Task: estimate the ML-r2SCAN result for Ba2 Cu1 Ge6 (space group Amm2).
Answer: plasma frequency 4.14 eV

Task: estimate the ML-r2SCAN result for B1 C1 Mn2 (space group Cmcm).
Answer: plasma frequency 3.09 eV

Q: What does ML-r2SCAN give for Eu10Pt2Pb3Au5 (space group P3m1)?
A: The plasma frequency is 1.62 eV.

Task: estimate the ML-r2SCAN result for TaRh3Mn4 (space group I4/mmm).
Answer: plasma frequency 3.23 eV

Q: What does ML-r2SCAN give for Mn2 Pd1 Rh3 Ru2 Zn4 (space group Pmm2)?
A: The plasma frequency is 3.06 eV.

Q: What does ML-r2SCAN+rVV10 give for Bi4 Cd1 La2 (space group P2/m)?
A: The plasma frequency is 3.89 eV.

Q: What does ML-r2SCAN give for Y6Hf2PN7 (space group I4/mcm)?
A: The plasma frequency is 3.62 eV.

Task: estimate the ML-r2SCAN result for Os1 Pr1 Re1 Si2 (space group I$\bar{4}$m2).
Answer: plasma frequency 3.82 eV

Q: What does ML-r2SCAN give for C1 Co1 Ho2 (space group P6$_3$/mmc)?
A: The plasma frequency is 2.08 eV.

Task: estimate the ML-r2SCAN result for Ag9 Ba2 La1 Mg1 Zn2 (space group Cmcm).
Answer: plasma frequency 3.36 eV

Task: estimate the ML-r2SCAN result for Zr5Bi3O (space group P63/mcm).
Answer: plasma frequency 2.55 eV

Task: estimate the ML-r2SCAN result for Co4 Ir3 (space group P$\bar{1}$).
Answer: plasma frequency 4.15 eV

Task: estimate the ML model of the bands' velocities (r2SCAN, with PBEsol's spin-orbit correction) result for As2 Ge2 In2 Sr1 (space group R$\bar{3}$m).
Answer: intraband plasma energy at the r2SCAN level 0.93 eV

Q: What does ML-r2SCAN give for La1 Os1 Si2 (space group P2$_1$/m)?
A: The plasma frequency is 3.37 eV.

Task: estimate the ML-r2SCAN+rVV10 result for Ru2 Se1 Te3 (space group Pm).
Answer: plasma frequency 1.22 eV

Task: estimate the ML-r2SCAN result for Lu4SiAsSe2 (space group I-4m2).
Answer: plasma frequency 4.06 eV

Q: What does ML-r2SCAN give for Al4 Co1 Cu3 (space group P4/mmm)?
A: The plasma frequency is 5.21 eV.

Task: estimate the ML-r2SCAN result for Au8Ag2In (space group C2/m).
Answer: plasma frequency 7.29 eV

Q: What does ML-r2SCAN give for Al2 Ga5 Mg5 Sc3 Sn5 (space group C2/m)?
A: The plasma frequency is 4.06 eV.

Task: estimate the ML-r2SCAN result for Ba2 In1 Sc4 Si3 (space group P$\bar{4}$m2).
Answer: plasma frequency 2.21 eV

Task: estimate the ML-r2SCAN result for La2Pt4GaAl3 (space group P2/m).
Answer: plasma frequency 4.02 eV

Q: What does ML-r2SCAN give for ZrScRuPd (space group F-43m)?
A: The plasma frequency is 5.30 eV.

Task: estimate the ML-r2SCAN result for Bi1 C2 Ca4 Ga1 (space group I4/mmm).
Answer: plasma frequency 2.98 eV

Q: What does ML-r2SCAN give for Fe2 Nb1 V1 (space group P4/mmm)?
A: The plasma frequency is 5.06 eV.